Estimates, from a fitted model

Columns: ML-estimated highest phonon frequency [cm⁻¹]; ML-estimated average volume per atom [Å³]; ML-estimated formation enthalpy [eV/atom]
FeH12IP4Cl2 | 2400, 14.7, -0.30
Li2Sr5O8 (space group No. 139) | 560, 14.2, -2.52
Mg2As0.5P1.5O7 | 1200, 11.1, -2.72
RbTaSi3O9 | 1200, 14.6, -3.05
LaMnS3 | 360, 21, -1.74
Hg0.71Cd0.29Se | 190, 28, -0.35
Y2LiAs2 | 310, 22, -1.38
GdBiTe | 150, 30, -1.17
GaGeS | 370, 22, -0.68
Fe2Te3O8 (space group No. 15) | 760, 14.8, -1.30
AgRbBr2 | 120, 31, -1.26
CeAgF4 | 400, 14.9, -3.36
Zr8P7 (space group No. 12) | 370, 18.1, -1.50
TiLi2S3 | 420, 16.3, -1.52